Estimates, from a fitted model

What's the ML-estimated average volume per atom of Th2Ge (space group Pnma)? It's 27.5 Å³.